Neural-network predictions (not first-principles results).

NbPt on Al2O3 / ML-r2SCAN (remark: a learned potential made the glass) / unrelaxed work of separation: 2.26 J/m²